Estimates from a network trained on simulations (not calculations)

| Compound | Symmetry | System | Functional | Remark | Result |
|---|---|---|---|---|---|
| non-crystalline Si0.69Ti0.31O1.11N0.6 | - | - | ML-r2SCAN | a learned potential made the glass | formation energy -2.21 eV/atom |
| Au(001)/B-terminated HfB2(0001) interface | - | - | ML-r²SCAN+rVV10 | this method failed a lab check | ideal work of separation 3.01 J m⁻² |
| non-crystalline Se90Sr10 | - | - | ML-r²SCAN+rVV10 | a learned potential made the glass | modulus of elasticity 14.5 GPa |
| amorphous Ta61Hf39 oxide | - | - | ML-r2SCAN | a learned potential made the glass | static dielectric constant 18.3 |
| BaVOF5 | Pbcm, no. 57 | - | ML-r2SCAN | - | mh 8.7 m_0 |
| ZnSN2 | P6_3mc, no. 186 | pair of S_Zn and Zn_S antisite defects, charge: 0 | ML-r2SCAN | - | formation energy of a pair of neighbouring anti-site defects 4.29 eV |
| ScMg3Co4 | P4/mmm, no. 123 | - | ML-r2SCAN | - | formation energy per atom 0.06 eV/atom |
| TiIr3 | Pm-3m, no. 221 | - | ML-PBEsol | - | estimated band gap 0.00 eV |
| FrHoO2 | R-3m, no. 166 | temperature: 300 K | ML-r2SCAN | - | κL (isotopically pure) 5.9 W/(m·K) |
| non-crystalline Ga64Te29As7 | - | - | ML-r²SCAN with HSE06's shift | a learned potential made the glass; this method failed a lab check | estimated Tauc gap 0.76 eV |
| Ca2TeSi3 | P6/mmm, no. 191 | (20-21) slab | ML-r2SCAN | - | work function φ 3.73 eV |
| VSi2 on GaN(10-10) | - | - | ML-r2SCAN | - | interfacial energy γ 2.00 J m⁻² |